Machine-learning estimates, not calculations

formula & functional & remark & work of separation W$_{sep}$ [J m⁻²] \\
\hline
P6/mmm LaZn5(11-21) on Pm-3n W(110) & ML-r2SCAN+rVV10 & - & 3.48 \\
P213 CoSi(100) on C2/m Ni3Sn4(001) & ML-r2SCAN+rVV10 & - & 2.42 \\
cubic SnF$_3$(110) with an orthorhombic Fe$_3$Al$_2$Si$_4$(010) overlayer & ML-r2SCAN+rVV10 & this method failed a lab check: work of separation & 2.09 \\
rhombohedral RbDyO$_2$(10$\bar{1}$4) with a rhombohedral BaGeF$_6$(10$\bar{1}$0) overlayer & ML-r2SCAN+rVV10 & - & 0.65 \\
Al(001) bonded to SrO(001) & ML-r2SCAN+rVV10 & this method failed a lab check: a work of adhesion's change between two substrates & 0.98 \\
Pm-3n Nb3Sn(111) on P63/mmc BN(0001) & ML-r2SCAN+rVV10 & this method failed a lab check: work of separation & 0.57 \\
P-3m1 TiTe2(0001) on C2/m Pt3Si(11-1) & ML-r2SCAN+rVV10 & - & 1.12 \\
Fm-3m CaF2(111) on Fm-3m TbN(100) & ML-r2SCAN+rVV10 & - & 0.76 \\
cubic AlAs(110) with a Pu2C3-type Y$_2$C$_3$(110) overlayer & ML-r2SCAN+rVV10 & this method failed a lab check: work of separation & 1.71 \\
rhombohedral SrSn$_2$As$_2$(0001) with a hexagonal LaZn$_5$(0001) overlayer & ML-r2SCAN+rVV10 & - & 1.05 \\
cubic Ar(111) with a cubic HfW$_2$(100) overlayer & ML-r2SCAN+rVV10 & this method failed a lab check: work of separation & 0.28 \\
trigonal ZrS$_2$(0001) with a cubic LaPt$_2$(111) overlayer & ML-r2SCAN+rVV10 & this method failed a lab check: work of separation & 1.62 \\
monoclinic AlNbO$_4$(001) with a tetragonal Cu$_2$CdSiTe$_4$(103) overlayer & ML-r2SCAN+rVV10 & - & 0.34 \\
orthorhombic Sc$_2$S$_3$(001) with a bcc W(111) overlayer & ML-r2SCAN+rVV10 & this method failed a lab check: work of separation & 2.04 \\
P6222 CrSi2(10-10) on Cmcm InBr(010) & ML-r2SCAN+rVV10 & - & 1.28 \\
Pm-3m VRh3(110) on I-42d ZnGeP2(110) & ML-r2SCAN+rVV10 & this method failed a lab check: work of separation & 3.69 \\
Ca(111) on Li2O(110) (antifluorite structure) & ML-r2SCAN+rVV10 & this method failed a lab check: a work of adhesion's change between two substrates & 0.88 \\
Fd-3m LaRu2(100) on Fm-3m KF(100) & ML-r2SCAN+rVV10 & this method failed a lab check: work of separation & 0.59 \\
tetragonal Nb$_5$Se$_4$(110) with a cubic TiC(100) overlayer & ML-r2SCAN+rVV10 & - & 1.24 \\
hexagonal CdS(0001)B with a fcc Rh(111) overlayer & ML-r2SCAN+rVV10 & this method failed a lab check: work of separation & 2.53 \\
SiC(111)B (F$\bar{4}$3m) with a monoclinic CoGe(001) overlayer & ML-r2SCAN+rVV10 & this method failed a lab check: work of separation & 3.62 \\
trigonal Se(10$\bar{1}$0) with an orthorhombic BaAu$_2$P$_4$(001) overlayer & ML-r2SCAN+rVV10 & - & 0.38 \\
Pa-3 CuS2(110) on P21/m ZrTe3(001) & ML-r2SCAN+rVV10 & - & 0.35 \\
Pm-3m TiIr3(110) on Pm-3m LuPd(110) & ML-r2SCAN+rVV10 & - & 4.36 \\